Estimates, from a fitted model

For each compound: ML-estimated bulk modulus B [GPa]; ML-estimated atomic volume Ω [Å³]
Co2HfO5: 204, 10.3
CaCu4O5: 107, 11.0
EuO6Sb2 (Pmmm): 141, 13.2
BrNi3: 84, 14.5
KO8SbSe2: 25.8, 15.5
Li3SmBr6: 21.5, 26
Sc0.5Zr0.2F3.8 (Pm-3m): 18.8, 15.1
SbSr: 38.0, 36
Ca10H2P6Se26: 35.8, 25
SiHgN2: 158, 12.5
phosphorus mononitride (PN): 59, 13.0
CsCuF3: 30.2, 17.0
Sr2Y0.85Lu0.15Sc3O6.85: 136, 13.3
AsF6H2NaO: 19.8, 11.9
Ta0.98Nb0.02N0.99: 338, 10.7
Ba4Mg6Si5: 38.8, 26
C2MnN2: 40.5, 15.7
Cs4H17NbO12S: 16.9, 13.2
tungsten trifluoride (WF3): 30.0, 13.9
Fe0.13Mn0.87Al2O4: 201, 9.9
CuEu2IrO6: 168, 12.1
Bi1.6Ga0.4O3 (R-3c): 76, 15.2
FeH6Ni2: 130, 5.9
Fe2.47Ni6.53S8: 101, 14.7